# A fitted model's guesses for real and hypothetical materials

## interface of InP with In₀.₆₈₇₅Ga₀.₃₁₂₅As₀.₆₈₇₅P₀.₃₁₂₅ on a (110) GaAs substrate
ML-HSE06 with spin–orbit coupling results
remark: this method failed a lab check
valence band offset (InP relative to In₀.₆₈₇₅Ga₀.₃₁₂₅As₀.₆₈₇₅P₀.₃₁₂₅): -0.4 eV

## monolayer MoTe₂–Ba₂Ta₂O₇ interface
ML-r²SCAN with hybrid band edges results
remark: a learned potential made the glass; this method failed a lab check
conduction band offset (barrier for electrons): 2.6 eV

## 1T-TaSe₂/monolayer Sb₂Te₃
ML-r²SCAN+rVV10 results
energy per unit area to separate the interface into unrelaxed slabs: 0.3 J m-2

## Se₅₉Te₈Zr₃₃ glass
ML-r²SCAN+rVV10 results
remark: a learned potential made the glass
Young's modulus: 42 GPa

## Zr₂Nb₃B₃ in P2/m, #10
ML-r²SCAN results
E_f: -0.6 eV per atom

## interface of InSb with Ga₀.₁₂₅In₀.₈₇₅As on a (001) InP₀.₈₁₂₅Sb₀.₁₈₇₅ substrate
ML-HSE06 with spin–orbit coupling results
remark: this method failed a lab check
valence band offset (InSb relative to In₀.₈₇₅Ga₀.₁₂₅As): 1.0 eV

## interface of Ba₀.₅Ca₀.₅Sn₀.₅Ti₀.₅O₃ with SrTi₀.₇₅Zr₀.₂₅O₃ on a (001) NaTaO₃ substrate
an ML model of a dielectric-dependent hybrid with spin–orbit coupling results
remark: this method failed a lab check
conduction band offset (SrZr₀.₂₅Ti₀.₇₅O₃ relative to Ba₀.₅Ca₀.₅Sn₀.₅Ti₀.₅O₃): -1.1 eV

## La₃Pt₂In₃ in C2/m, #12
ML-r²SCAN results
shear modulus: 27 GPa

## La₂MgFe₂ in Cmmm, #65
ML-r²SCAN results
ħω_p: 2.8 eV

## Ti₅AlSb₃ in P6₃/mcm, #193
ML-r²SCAN results
compression modulus: 121 GPa

## As₁₁Ge₄₁Sb₁₁Te₃₇ glass
ML-r²SCAN with HSE06's shift results
remark: a learned potential made the glass; this method failed a lab check
predicted Tauc gap: 0.4 eV

## CrNb₂O₅P in Pmn2₁, #31
ML-r²SCAN+U results
remark: without LO-TO splitting
top zone-centre optical mode: 885 cm⁻¹